Estimates, from a fitted model

# ML-estimated volume per atom [Å³/atom]
TiNbCaN is 16.58
Ba2SiTe2S2 is 31.2
Ni3Y2O2 is 13.80
Br0.01Na1.99B2Se5 is 23.8
EuBSb2 is 24.7
AgAu3Br7 is 28.2
GdK2GaGe4O12 is 14.99
C16H6Sn4Li2O2 is 14.04
Tl2AlCl3F2 is 24.5
GeAs2.95P0.05 (space group No. 194) is 21.6
Sr2Sn5 is 29.8
H4Re6IClO is 14.98
HgLi3O7Yb3 is 12.00
ZrTa2ZnO8 is 11.50
SmH5S2O8 is 10.94
Ba5Mo2As7 (space group P-1) is 29.2
LiEu2Ir0.9Ru0.1O6 (space group P21/c) is 11.74
Rh0.81Ir0.19Te2 is 22.6
SbSeCl is 26.8
CsGaBr3 is 35.7
MgO6N2 is 12.01
Tb2MnCdO6 is 12.01
AlPH9C3Cl3O is 13.78
Cs2MgGeO4 (space group Cmc21) is 18.79